| Crystal | Symmetry | Case | Method | Remark | Result |
|---|---|---|---|---|---|
| O-terminated diamond(111)/ScNi₂Ga interface | - | - | ML-r2SCAN with HSE06 band edges | this method failed a lab check | n-SBH 4.2 eV |
| InP(110)/La₃In interface | - | - | ML-r2SCAN meta-GGA | - | interfacial energy per unit area (γ_int) -2.4 J m-2 |
| F4̄3m GaAs(100)/Pnma LaYO₃(110) stack | - | - | ML-r2SCAN+rVV10 with HSE06 band edges | - | barrier height for holes going from GaAs to LaYO₃ 3.1 eV |
| double-layer NiSO₃ | - | - | ML-r2SCAN+rVV10 | this method failed a lab check | work of separation 0.33 J m-2 |
| CoInSn₂ | P3̄m1, trigonal | - | ML-GGA-PBEsol | - | E_form 0.0 eV per atom |
| C₆H₈I₄N₄Ge | C2/c, monoclinic | - | ML-r2SCAN+rVV10 | - | m_e* 2.0 m_0 |
| Sc4CoNi2Au | R-3m | (0001) surface | ML-r2SCAN meta-GGA | - | WF 3.5 eV |
| K₂LiVS₄ | Fddd, orthorhombic | - | ML-r2SCAN meta-GGA | - | electronic part of the relative permittivity at the r²SCAN level 3.9 |
| InGaSb (50% In)/InAs heterostructure, strained to In₀.₂₅Al₀.₇₅Sb (001) | - | - | ML-HSE06 + SOC | this method failed a lab check | barrier height for electrons going from In₀.₅Ga₀.₅Sb to InAs -0.7 eV |
| P4₂/ncm AuI(001) contacted by I4/mmm MoSi₂(001) | - | - | ML-r2SCAN+rVV10 with HSE06 band edges | this method failed a lab check | n-SBH 1.5 eV |
| Sr₂Ir₄CoGe₃ | P4̄m2, tetragonal | - | ML-r2SCAN meta-GGA | - | K_0 140 GPa |
| Al0.75Ga0.25As/Ge on Si0.375Ge0.625(001) | - | - | ML-HSE06 + SOC | this method failed a lab check | barrier height for electrons going from Al₀.₇₅Ga₀.₂₅As to Ge 0.0 eV |